Surrogate-model predictions

wurtzite beryllium oxide, vacancy-assisted diffusion of substitutional Cu on Be sites, doubly negative | surrogate r2SCAN | migration barrier 1.94 eV
α-gallium nitride, C–Ca complex (C_N–Ca_Ga) | ML-estimated HSE06 | binding energy (positive if they attract) (C_N(0) + Ca_Ga(-1) → C_N–Ca_Ga(-1)) 0.41 eV
4H-silicon carbide [P6_3mc, hexagonal], Fe–N complex (Fe_i–N_i) | ML-predicted HSE06 (remark: shallow levels aren't counted) | transition level below conduction band (0/-1) 0.25 eV
wurtzite zinc oxide, C–Mn complex (C_O–Mn_Zn) | surrogate HSE06 | binding energy (positive if they attract) (C_O(+2) + Mn_Zn(+1) → C_O–Mn_Zn(+3)) 0.51 eV
cubic boron nitride, vacancy–K complex (V_B–K_i) | surrogate HSE06 | binding energy (positive if they attract) (between neutral defects) 6.89 eV
monoclinic HfO2 [P21/c], Nb on Hf's site next to Re on Hf's site | ML-HSE06 (remark: shallow levels aren't counted) | transition level above valence band (+3/+2) 2.37 eV
fluorite-type calcium fluoride, interstitial In (In_i) diffusion, singly positive | surrogate HSE06 | migration barrier 1.15 eV
2H-MoS2 [P63/mmc], Se on S's site next to interstitial Mn | ML-HSE06 | binding energy (positive if they attract) (between neutral defects) -0.02 eV